At the ML-DFT (r2SCAN) level, cubic Be2SnTi [Fm-3m] shows a plasma frequency of 4.23 eV.
According to ML-DFT (r2SCAN), monoclinic AuP2Pd7 [Cm] has a plasma frequency of 3.83 eV.
According to ML-DFT (r2SCAN), Hf4AlGeN2 [P-6m2] has a plasma frequency of 4.49 eV.
At the ML-DFT (r2SCAN) level, Y2Ru2Sn [Immm] shows a plasma frequency of 3.67 eV.
At the ML-DFT (r2SCAN) level, LaTi3Al5Rh2 [Pmmn] shows a plasma frequency of 1.97 eV.
According to ML-DFT (r2SCAN), orthorhombic Ca6Pt2Si [Immm] has a plasma frequency of 2.02 eV.
According to ML-DFT (r2SCAN), orthorhombic AsNi2 [Cmc2_1] has a plasma frequency of 2.81 eV.
According to ML-DFT (r2SCAN), tetragonal HfSeSn [P4/nmm] has a plasma frequency of 2.97 eV.
According to ML-DFT (r2SCAN), tetragonal AlIn2Y [P4/mmm] has a plasma frequency of 6.34 eV.
At the ML-r2SCAN+rVV10 level, trigonal As4Ba9In2P3 [P-3] shows a plasma frequency of 0.99 eV.
According to ML-DFT (r2SCAN), orthorhombic Ge4La2Pd5 [Fmmm] has a plasma frequency of 3.64 eV.
According to ML-DFT (r2SCAN), tetragonal Fe5Ga2Ge [I4/mmm] has a plasma frequency of 3.56 eV.